A fitted model's guesses for known or invented materials

Crystal, Space group, Case, Functional, Result
Sr6LuAlRh2O12, P-1, at 300 K, ML-DFT-r2SCAN, κL (isotopically pure) 3 W/(m K)
Cd3Sc4Y2S12, "P-3m1, #164", -, ML-DFT-r2SCAN, "κL (avg., isotopically pure, 300 K, r2SCAN-BTE) 4 W/(m K)"
manganese tetraborate, "P-1, #2", T = 300 K, ML-DFT-r2SCAN, κL (isotopically pure) 12 W/(m K)
Ti3V2O11, C2/c, at 300 K, ML-r2SCAN+U, κL (isotopically pure) 2.7 W/(m K)
Y2CaBa3O9, "P63/mmc, #194", T = 300 K, ML-r2SCAN+U, κL (isotopically pure) 1.7 W/(m K)
MgCF6, "R-3, #148", T = 300 K, ML-DFT-r2SCAN, κL (isotopically pure) 5 W/(m K)
TiGa2O5, "P21, #4", -, ML-DFT-r2SCAN, "κL (avg., isotopically pure, 300 K, r2SCAN-BTE) 5 W/(m K)"
Ti3Hf2SiO12, "P-1, #2", temperature: 300, ML-DFT-r2SCAN, "κL (avg., isotopically pure, 300 K, r2SCAN-BTE) 2.8 W/(m K)"
InSbS4, P2/m, -, ML-r2SCAN+rVV10, "κL (avg., isotopically pure, 300 K, r2SCAN-BTE) 8 W/(m K)"
Cd2VAl2Mg2S8, "P-1, #2", -, ML-DFT-r2SCAN, "κL (avg., isotopically pure, 300 K, r2SCAN-BTE) 6 W/(m K)"
zinc oxalate, "Imma, #74", -, ML-DFT-r2SCAN, "κL (avg., isotopically pure, 300 K, r2SCAN-BTE) 4 W/(m K)"
PaCuS3, "Pnma, #62", -, ML-r2SCAN+rVV10, "κL (avg., isotopically pure, 300 K, r2SCAN-BTE) 2.5 W/(m K)"
Ga2AgLiO4, "I-4, #82", T = 300 K, ML-r2SCAN+rVV10, κL (isotopically pure) 4 W/(m K)
Ce2BaRaSb4, "Imma, #74", temperature: 300, ML-r2SCAN+rVV10, "κL (avg., isotopically pure, 300 K, r2SCAN-BTE) 4 W/(m K)"
Ca2MgAs2, "Fmmm, #69", temperature: 300, ML-r2SCAN+rVV10, "κL (avg., isotopically pure, 300 K, r2SCAN-BTE) 2.5 W/(m K)"
Ga2Si2O7, P21/c, at 300 K, ML-DFT-r2SCAN, κL (isotopically pure) 10 W/(m K)